Surrogate-model predictions

Cu migration by the interstitial mechanism in HfO2 (space group Pca21) (polar orthorhombic, charge 0) was studied in ML-predicted HSE06 hybrid DFT, where its migration barrier equals 1.27 eV. Within estimated HSE06 hybrid DFT, interstitial Co (Co_i) diffusion in monoclinic ZrO2 (+1 charge state) is found to have a migration barrier of 2.78 eV. Within ML-estimated r2SCAN meta-GGA, interstitial P (P_i) diffusion in bulk 2H-WSe2 (+1 charge state) is found to have a migration barrier of 1.13 eV. Within surrogate HSE06 hybrid DFT, O on N's site next to interstitial Li in wurtzite GaN (space group P63mc) is found to have a binding energy (positive if they attract) (O_N(+1) + Li_i(+1) → O_N–Li_i(+2)) of -0.55 eV.